Crystal & Method & Remark & Valence offset (film less substrate) [eV] \\
\hline
film of CdCl2 (0001) (R-3m) on BaTiO3 (210) (P4mm) & ML-r²SCAN+rVV10 with HSE06 band edges & - & -2.88 \\
film of SrMg2N2 (0001) (P-3m1) on Sb2S3 (100) (Pnma) & ML-r²SCAN+rVV10 with HSE06 band edges & - & 0.69 \\
film of Xe (100) (Fm-3m) on InP (110) (F-43m) & ML-r²SCAN+rVV10 with HSE06 band edges & - & -2.87 \\
film of IrF3 (0001) (R-3c) on Si3Ge (112) (P-4m2) [diamond structure (110)] & ML-r²SCAN+rVV10 with HSE06 band edges & - & -1.11 \\
film of BaNiO3 (10-10) (P6_3/mmc) on RbHoSe2 (11-20) (R-3m), lattice match 2 & ML-r²SCAN+rVV10 with HSE06 band edges & 4f levels left out & -2.06 \\
Pm-3m BaSnO3(100) on Fm-3m CrN(100) & ML-r²SCAN+rVV10 with HSE06 band edges & - & -2.51 \\
film of RbN3 (100) (I4/mcm) on GaSe (0001) (P6_3/mmc), lattice match 2 & ML-r²SCAN+rVV10 with HSE06 band edges & - & -0.56 \\
P42/mnm MgH2(100) on P63/mmc SrCuAs(10-12), fit 2 & ML-r²SCAN+rVV10 with HSE06 band edges & - & -3.51 \\
film of CuInSe2 (101) (I-42d) on Si (110) (Fd-3m) & ML-r²SCAN+rVV10 with HSE06 band edges & - & -0.20 \\
film of YN (100) (Fm-3m) on Ca2ZnN2 (001) (I4/mmm) & ML-r²SCAN+rVV10 with HSE06 band edges & - & -0.06 \\
film of InP (110) (F-43m) on La2TiO5 (001) (Pnma) & ML-r²SCAN+rVV10 with HSE06 band edges & - & 2.37 \\
P21/c HfO2(10-1) on P-4m2 Si3Ge(112) [diamond structure (110)] & ML-r²SCAN+rVV10 with HSE06 band edges & - & -3.97 \\